Machine-learning estimates, not calculations

Au(001) on LaGaO3(010) (orthorhombic perovskite structure) was studied in surrogate r²SCAN+rVV10 (remark: this method failed a lab check: a work of adhesion's change between two substrates), where its interfacial cleavage energy equals 1.5 J/m^2.
hexagonal WN(10-10)/rhombohedral HgIn(11-20) was studied in surrogate r²SCAN+rVV10, where its work of separation (WoS) equals 0.93 J/m^2.
Within surrogate r²SCAN+rVV10, P42/mnm MoO2(100) on P-421c Pd4S(110) is found to have a work of separation (WoS) of 1.43 J/m^2.
R-3m LiPb(11-20) on I4/mmm SrGa4(101) was studied in surrogate r²SCAN+rVV10, where its work of separation (WoS) equals 1.15 J/m^2.
Within surrogate r²SCAN+rVV10, Cmcm NiB(110) on F-43m CdTe(110) (remark: this method failed a lab check: work of separation) is found to have a work of separation (WoS) of 1.2 J/m^2.
tetragonal Ta3B2(110)/fcc Pd(110) was studied in surrogate r²SCAN+rVV10, where its work of separation (WoS) equals 5.17 J/m^2.
P42/mnm SnO2(110) on P21/m HfSe3(001) was studied in surrogate r²SCAN+rVV10, where its work of separation (WoS) equals 0.34 J/m^2.
P4/nmm BaZrN2(001) on P63/mmc MoTe2(0001) was studied in surrogate r²SCAN+rVV10, where its work of separation (WoS) equals 0.5 J/m^2.
Within surrogate r²SCAN+rVV10, tetragonal Ba2Nb5O9(001)/cubic Ti2C(100) is found to have a work of separation (WoS) of 3.6 J/m^2.
R-3m Pt2Te3(0001) on P4/mmm TaRu(101) was studied in surrogate r²SCAN+rVV10, where its work of separation (WoS) equals 1.9 J/m^2.
Within surrogate r²SCAN+rVV10, antiperovskite Ti3AlN(111)/fcc Pt(111) is found to have a work of separation (WoS) of 5.87 J/m^2.
Within surrogate r²SCAN+rVV10, Re(0001) on Sn-ended Zr2SnC(0001) (211 MAX structure) (remark: this method has passed no lab check, and failed one on pairs that react) is found to have an interfacial cleavage energy of 3.5 J/m^2.